Estimated by a model fitted to DFT

Q: What does ML-HSE06 give for the Be_Hf-Na_i complex in monoclinic HfO2 [P21/c]?
A: The association energy for Be_Hf(+1) + Na_i(+1) → Be_Hf–Na_i(+2) is 0.95 eV.

Q: What does estimated HSE06 give for K on the Ga sublattice as a nearest neighbour of Si on the Ga sublattice in beta-Ga2O3 (remark: shallow levels aren't counted)?
A: The ε(+1/0) above the valence band maximum is 1.15 eV.